Within ML-r²SCAN+rVV10, Au2BaAsSb (space group P21/m, no. 11) is found to have a plasma energy ħω_p of 3.79 eV.
Within ML-r2SCAN meta-GGA, Zr3Al4In2Co6Si5 (space group Immm) is found to have a plasma energy ħω_p of 2.36 eV.